C₁₂H₁₀ZnN₃O₅ (space group C2)
functional: ML-r2SCAN+rVV10
mean electron mass: 11.2 m_e

film of potassium(110) on α-cristobalite-type silica(101)
functional: ML-r2SCAN+rVV10
remark: this method failed a lab check
work of separation: 0.22 J/m²

Sr₄BiNTe (space group P4/nmm)
functional: ML-HSE06
estimated band gap: 1.13 eV

junction between Al₀.₂₅In₀.₇₅Sb and Al₀.₃₇₅In₀.₆₂₅Sb, strained to In₀.₇₅Ga₀.₂₅Sb (110)
functional: ML-HSE06 + spin-orbit coupling
remark: this method failed a lab check
hole barrier from the first layer into the second: 0.06 eV